Machine-learning estimates, not calculations

{"formula": "gallium(III) nitride", "case": "chlorine–vacancy complex (Cl_N–V_Ga)", "xc": "ML-HSE06", "association energy for EF = Ev + Eg/2 (positive means attraction) [eV]": 3.85}
{"formula": "HfO2", "sg": "Pca21", "case": "interstitial N next to interstitial vanadium (V, which isn't a vacancy)", "xc": "surrogate HSE06", "association energy for N_i (q = +2) + vanadium_i (q = +3) ⇌ (N_i–vanadium_i) (q = +5) (positive means attraction) [eV]": -0.77}
{"formula": "alpha-aluminium oxide", "sg": "#167", "case": "iron–silicon complex (Fe_Al–Si_Al)", "xc": "ML-predicted HSE06", "association energy for Fe_Al (q = 0) + Si_Al (q = +1) ⇌ (Fe_Al–Si_Al) (q = +1) (positive means attraction) [eV]": 0.09}
{"formula": "α-quartz silicon dioxide", "sg": "#154", "case": "beryllium–germanium complex (Be_Si–Ge_Si)", "xc": "ML-HSE06", "association energy for Be_Si (q = +1) + Ge_Si (q = 0) ⇌ (Be_Si–Ge_Si) (q = +1) (positive means attraction) [eV]": 0.29}
{"formula": "elemental silicon", "case": "indium–potassium complex (In_Si–K_i)", "xc": "ML-predicted HSE06", "association energy for In_Si (q = -1) + K_i (q = +1) ⇌ (In_Si–K_i) (q = 0) (positive means attraction) [eV]": 0.61}
{"formula": "β-Ga2O3", "sg": "C2/m", "case": "Cd on Ga's site next to N on O's site", "xc": "ML-HSE06", "association energy for Cd_Ga (q = +1) + N_O (q = +4) ⇌ (Cd_Ga–N_O) (q = +5) (positive means attraction) [eV]": 0.95}